Learned estimates of DFT results for real and hypothetical materials (not first-principles results).

When tetragonal AlZn4Mg2 in #139 is calculated with ML-DFT (r2SCAN), the imaginary part of the dielectric constant due to interband transitions at 0.75 eV is 68.
When tetragonal PtPd2LaB in #99 is calculated with ML-DFT (r2SCAN), the imaginary part of the dielectric constant due to interband transitions at 0.75 eV is 28.3.
When tetragonal Y2Sc3Zn4Si3Au3 in #123 is calculated with ML-DFT (r2SCAN), the imaginary part of the dielectric constant due to interband transitions at 0.75 eV is 29.1.
We ran ML-DFT (r2SCAN) on orthorhombic Al5Ir6Si in #65 and found that its imaginary part of the dielectric constant due to interband transitions at 0.75 eV is 24.0.
When rhombohedral In2IrSr in #160 is calculated with ML-DFT (r2SCAN), the imaginary part of the dielectric constant due to interband transitions at 0.75 eV is 32.4.
When tetragonal CoMn4Hf5 in #123 is calculated with ML-DFT (r2SCAN), the imaginary part of the dielectric constant due to interband transitions at 0.75 eV is 43.3.
When tetragonal AlZrSc2N in #123 is calculated with ML-DFT (r2SCAN), the imaginary part of the dielectric constant due to interband transitions at 0.75 eV is 2.41.
We ran ML-DFT (r2SCAN) on hexagonal SrZrGa2Si2Ni2 in #187 and found that its imaginary part of the dielectric constant due to interband transitions at 0.75 eV is 26.8.